# Learned estimates of DFT results for known or invented materials (not first-principles results)

With ML-r2SCAN + spin-orbit coupling, we obtain for SbGeTe3 (P-31m) a spin splitting Δ_CB of 0.0 meV.

With ML-r2SCAN + spin-orbit coupling, we obtain for Pt₃Br₈Cl₄ (R3̄) a spin splitting Δ_CB of 0.0 meV.

With ML-r2SCAN + spin-orbit coupling, we obtain for C12H13Br2OAs (Cc) a spin splitting Δ_CB of 0.4 meV.

With ML-r2SCAN + spin-orbit coupling, we obtain for CaAgBiSe3 (P21/m) a spin splitting Δ_CB of 0.0 meV.

With ML-r2SCAN + spin-orbit coupling, we obtain for RbNa2P (Pmmn) a spin splitting Δ_CB of 0.0 meV.

With ML-r2SCAN + spin-orbit coupling, we obtain for B₁₅H₁₃Br₂ClN₂O₃ (P1̄) a spin splitting Δ_CB of 0.0 meV.

With ML-r2SCAN + spin-orbit coupling, we obtain for AlNbMoO7 (Cm) a spin splitting Δ_CB of 0.2 meV.

Calculations on K₃NaAg₂As₂ (Pm) with ML-r2SCAN + spin-orbit coupling yield a spin splitting Δ_CB of 0.0 meV.

With ML-r2SCAN + spin-orbit coupling, we obtain for K₆Cl₃OF (P312) a spin splitting Δ_CB of 0.0 meV.

Calculations on Ra₂AsBr (R3̄m) with ML-r2SCAN + spin-orbit coupling yield a spin splitting Δ_CB of 0.0 meV.

With ML-r2SCAN + spin-orbit coupling, we obtain for ScGaS₃ (Ama2) a spin splitting Δ_CB of 0.0 meV.

Calculations on Cs2SeO4 (Fddd) with ML-r2SCAN + spin-orbit coupling yield a spin splitting Δ_CB of 0.0 meV.

With ML-r2SCAN + spin-orbit coupling, we obtain for BaAg2F8 (I422) a spin splitting Δ_CB of 0.1 meV.

With ML-r2SCAN + spin-orbit coupling, we obtain for sodium tetrafluoroaluminate (P4/mbm) a spin splitting Δ_CB of 0.0 meV.

With ML-r2SCAN + spin-orbit coupling, we obtain for C12H11BiO2S (P-1) a spin splitting Δ_CB of 0.0 meV.

Calculations on KRbB₂Se₄ (Pm) with ML-r2SCAN + spin-orbit coupling yield a spin splitting Δ_CB of 1.6 meV.

With ML-r2SCAN + spin-orbit coupling, we obtain for KYb(SO₄)₂ (P1̄) a spin splitting Δ_CB of 0.0 meV.

With ML-r2SCAN + spin-orbit coupling, we obtain for zinc metastannate (R3c) a spin splitting Δ_CB of 0.0 meV.

With ML-r2SCAN + spin-orbit coupling, we obtain for PbCdF₆ (R3̄) a spin splitting Δ_CB of 0.0 meV.

Calculations on KPtIrS₄ (Imma) with ML-r2SCAN + spin-orbit coupling yield a spin splitting Δ_CB of 0.0 meV.

Calculations on C₁₀I₉Cl₄N₃Hf (P2₁/m) with ML-r2SCAN + spin-orbit coupling yield a spin splitting Δ_CB of 0.0 meV.

With ML-r2SCAN + spin-orbit coupling, we obtain for RbCs(BrO₃)₂ (C2/c) a spin splitting Δ_CB of 0.0 meV.

Calculations on K₃Tl₃SnO₈ (R3̄m) with ML-r2SCAN + spin-orbit coupling yield a spin splitting Δ_CB of 0.0 meV.

Calculations on Ba₂Sr₂₄VP₁₅Br₉ (P1̄) with ML-r2SCAN + spin-orbit coupling yield a spin splitting Δ_CB of 0.0 meV.